Surrogate-model predictions

Sn(100) in contact with BeAl2O4(101) by ML-estimated r²SCAN+rVV10 (remark: this method failed a lab check: a work of adhesion's change between two substrates) → work of separation W_sep 0.65 J m⁻²
tetragonal SnO2(110) covered by fcc Pd(110) by ML-estimated r²SCAN+rVV10 (remark: this method failed a lab check: work of separation) → work of separation W_sep 1.6 J m⁻²
hexagonal GaN(10-10) covered by perovskite YScO3(100) by ML-estimated r²SCAN+rVV10 → work of separation W_sep 2.09 J m⁻²
cubic Sc3InN(110) covered by rhombohedral LiPb(11-20) by ML-estimated r²SCAN+rVV10 → work of separation W_sep 1.54 J m⁻²
Ga(010) in contact with WB(112) by ML-estimated r²SCAN+rVV10 (remark: this method has passed no lab check, and failed one on pairs that react) → work of separation W_sep 2.5 J m⁻²
cubic NaF(100) covered by trigonal MgAl2C2(10-11) by ML-estimated r²SCAN+rVV10 → work of separation W_sep 1.04 J m⁻²
tetragonal InPS4(100) covered by orthorhombic SiSe2(010) by ML-estimated r²SCAN+rVV10 → work of separation W_sep 0.15 J m⁻²
tetragonal Ta3B2(110) covered by cubic TiRu(100) by ML-estimated r²SCAN+rVV10 → work of separation W_sep 5.31 J m⁻²
cubic Ti2C(100) covered by monoclinic CuAl(001) by ML-estimated r²SCAN+rVV10 → work of separation W_sep 3.01 J m⁻²
tetragonal ZrH2(101) covered by bcc Li(100) by ML-estimated r²SCAN+rVV10 → work of separation W_sep 1.24 J m⁻²
orthorhombic Co2Si(001) covered by fcc Pt(111) by ML-estimated r²SCAN+rVV10 → work of separation W_sep 4.36 J m⁻²
Pm-3m FeCo(110) on P42/mnm RuIn3(101) by ML-estimated r²SCAN+rVV10 (remark: this method failed a lab check: work of separation) → work of separation W_sep 2.63 J m⁻²
δ-Ni2Si(001) covered by trigonal PtSe2(0001) by ML-estimated r²SCAN+rVV10 → work of separation W_sep 1.3 J m⁻²
fcc Ac(100) covered by tetragonal TiAl3(112) by ML-estimated r²SCAN+rVV10 → work of separation W_sep 1.95 J m⁻²
trigonal Se(10-10) covered by fcc Ni(100) by ML-estimated r²SCAN+rVV10 (remark: this method failed a lab check: work of separation) → work of separation W_sep 3.26 J m⁻²
cubic SrF2(111) covered by tetragonal Nb5Te4(100) by ML-estimated r²SCAN+rVV10 (remark: this method failed a lab check: work of separation) → work of separation W_sep 0.16 J m⁻²
P21/m Ta2Se3(10-1) on Pnnm PtGe2(110) by ML-estimated r²SCAN+rVV10 → work of separation W_sep 0.64 J m⁻²
Im-3m K(100) on P-43m Cu3TaS4(100) by ML-estimated r²SCAN+rVV10 (remark: this method failed a lab check: work of separation) → work of separation W_sep 1.01 J m⁻²
cubic Rb2O(111) covered by hexagonal Sc5Ge3(0001) by ML-estimated r²SCAN+rVV10 (remark: this method failed a lab check: work of separation) → work of separation W_sep 1.74 J m⁻²
monoclinic Nb6C5(110) covered by D022 NbGa3(101) by ML-estimated r²SCAN+rVV10 → work of separation W_sep 3.22 J m⁻²
trigonal MgCl2(0001) covered by monoclinic HgCdO2(100) by ML-estimated r²SCAN+rVV10 → work of separation W_sep 0.31 J m⁻²
Ia-3 Ho2O3(110) on Ia-3 Y2O3(110) by ML-estimated r²SCAN+rVV10 → work of separation W_sep 3.02 J m⁻²
β-YSF(10-10) covered by bcc Ta(110) by ML-estimated r²SCAN+rVV10 (remark: this method failed a lab check: work of separation) → work of separation W_sep 1.45 J m⁻²
Pnma ZrPtGe(001) on P63/mmc Ti(10-11) by ML-estimated r²SCAN+rVV10 → work of separation W_sep 4.45 J m⁻²